# Output of a DFT surrogate for possibly hypothetical materials

Pt(100) contact to LiO(0001); ML-r²SCAN+rVV10 with HSE06 band edges (remark: this method failed a lab check); electron barrier 3.40 eV
PtIn2(110) contact to ferroelectric orthorhombic ZrO2(110); ML-r²SCAN+rVV10 with HSE06 band edges (remark: this method failed a lab check); electron barrier 1.89 eV
PdTe(10-10) contact to HfSe3(001); ML-r²SCAN+rVV10 with HSE06 band edges (remark: this method failed a lab check); electron barrier 0.32 eV
W5Si3(110) contact to AgGaS2(110), coincidence cell 3; ML-r²SCAN+rVV10 with HSE06 band edges (remark: this method failed a lab check); electron barrier 0.65 eV
PtGe(001) contact to Ba4Ta2O9(0001); ML-r²SCAN+rVV10 with HSE06 band edges (remark: this method failed a lab check); electron barrier 2.93 eV
Nb6C5(021) contact to monoclinic Al2O3(100); ML-r²SCAN+rVV10 with HSE06 band edges (remark: this method failed a lab check); electron barrier 1.74 eV
Cu2SnTe3(010) contact to SrBi2Ta2O9(100); ML-r²SCAN+rVV10 with HSE06 band edges (remark: this method failed a lab check); electron barrier 0.49 eV
TiSi2(021) (Cmcm) contact to AcOBr(001); ML-r²SCAN+rVV10 with HSE06 band edges (remark: this method failed a lab check); electron barrier 2.22 eV
TiSi2(010) (Cmcm) contact to Cu2CdGeSe4(103); ML-r²SCAN+rVV10 with HSE06 band edges (remark: this method failed a lab check); electron barrier 0.20 eV
LaCu2(0001) contact to Zn3P2(001); ML-r²SCAN+rVV10 with HSE06 band edges (remark: this method failed a lab check); electron barrier 0.77 eV
Ni(100) contact to HfSe3(10-1), coincidence cell 3; ML-r²SCAN+rVV10 with HSE06 band edges (remark: this method failed a lab check); electron barrier 0.58 eV
NbPd3(001) contact to BaSrTi2O6(110) [perovskite (100)]; ML-r²SCAN+rVV10 with HSE06 band edges (remark: this method failed a lab check); electron barrier 0.17 eV
Rh(111) contact to AlInP2(100) [zincblende (110)]; ML-r²SCAN+rVV10 with HSE06 band edges (remark: this method failed a lab check); electron barrier 0.89 eV
Ni2B(101) contact to Ba3MgNb2O9(01-11); ML-r²SCAN+rVV10 with HSE06 band edges (remark: this method failed a lab check); electron barrier 1.01 eV
Hf3AlN(021) contact to hexagonal CdSe(0001)A; ML-r²SCAN+rVV10 with HSE06 band edges (remark: this method failed a lab check); electron barrier -0.23 eV
Ta2Te3(20-1) contact to cubic SrZrO3(100); ML-r²SCAN+rVV10 with HSE06 band edges (remark: this method failed a lab check); electron barrier 3.56 eV
NiSi(111) contact to Ga3PO7(11-20); ML-r²SCAN+rVV10 with HSE06 band edges (remark: this method failed a lab check); electron barrier 1.60 eV
ZrMo2(111) contact to HgI2(001); ML-r²SCAN+rVV10 with HSE06 band edges (remark: this method failed a lab check); electron barrier 0.14 eV
P4/mmm CuAu(110) on C2/m Al2O3(100); ML-r²SCAN+rVV10 with HSE06 band edges (remark: this method failed a lab check); electron barrier 2.69 eV
FeSn2(110) contact to SnO2(110); ML-r²SCAN+rVV10 with HSE06 band edges (remark: this method failed a lab check); electron barrier -0.25 eV
Pm-3m Pd3Sn(111) on Fm-3m SrS(100); ML-r²SCAN+rVV10 with HSE06 band edges (remark: this method failed a lab check); electron barrier 1.28 eV
TiN(100) contact to SrO(100), coincidence cell 2; ML-r²SCAN+rVV10 with HSE06 band edges (remark: this method failed a lab check); electron barrier 1.29 eV
TaC(100) contact to AgI(100); ML-r²SCAN+rVV10 with HSE06 band edges (remark: this method failed a lab check); electron barrier 0.64 eV
Pt5Se4(001) contact to YScO3(100); ML-r²SCAN+rVV10 with HSE06 band edges (remark: this method failed a lab check); electron barrier 3.61 eV